Machine-learning estimates for known or invented materials (not simulated directly).

## BeZnSe2 (#122)
ML-r²SCAN+rVV10 and r²SCAN results
square of the maximum thickness-mode electromechanical coupling factor: 0.08 %

## Hf2Cu4GaAl (P-3m1)
ML-r2SCAN results
modulus of hydrostatic compression: 150 GPa